# Learned estimates of DFT results for materials that may not exist

PtCa₂O₄ [Pbam, #55], chlorine replacing oxygen
functional: ML-r2SCAN with HSE06 band edges
remark: further charges may be stable
transition level above valence band (+1/0): 1.62 eV

CoMn₂Ge [P6₃/mmc, #194]
functional: ML-r2SCAN meta-GGA
formation energy: -0.13 eV/atom

BeCaSr₂O₄ [Pmn2₁, #31]
functional: ML-r2SCAN+U
bulk modulus: 92 GPa

KBiMgSe3 [P21/m]
functional: ML-r2SCAN+rVV10
electron effective mass: 0.38 m_e

Pd₃MnSi₂ [R3m, #160]
functional: ML-DFT (PBEsol)
bulk modulus: 168 GPa

CsSbO₅H₄ [P1̄, #2]
functional: ML-r2SCAN meta-GGA
electron effective mass: 0.51 m_e

Ho2O2S [P-3m1]
functional: ML-r2SCAN meta-GGA
bulk modulus: 135 GPa

amorphous Si₃₂.₁Lu₉.₆O₁₈.₁N₄₀.₃
functional: ML-r2SCAN+rVV10
remark: a learned potential made the glass
Young's modulus: 169 GPa

IrPtBaO₆ [P312, #149], at 300 K
functional: ML-r2SCAN meta-GGA
isotopically pure lattice thermal conductivity: 6.3 W/(m K)

BeRbSbTe₃ [P2₁/m, #11]
functional: ML-r2SCAN+rVV10
bulk modulus: 23.9 GPa

V₂O₅(001) (P2₁/m) grown on Rb₂PtS₂(011) (Immm)
functional: ML-r2SCAN+rVV10 with HSE06 band edges
valence offset (film less substrate): -2.05 eV

CaScTi2Sn2C [P3m1]
functional: ML-r2SCAN meta-GGA
formation energy: -0.70 eV/atom

P-3m1 SrMg2Bi2(0001) on P-4m2 InGaP2(112) [zincblende (110)]
functional: ML-r2SCAN+rVV10 with HSE06 band edges
valence offset (film less substrate): 0.93 eV

SnIn₈Li₈Ge₃S₂₄ [Pm, #6]
functional: ML-r2SCAN+rVV10
bulk modulus: 37.5 GPa

IrTe₂/1L GaS contact
functional: ML-r2SCAN+rVV10
unrelaxed work of separation: 0.24 J/m²

Gd₂EuCs₃O₆ [C2/c, #15], scandium replacing europium
functional: an ML model of the study of a defect (r2SCAN, against HSE06's band edges)
remark: further charges may be stable
defect's formation energy in mid-gap, under the growth that favours it: 0.83 eV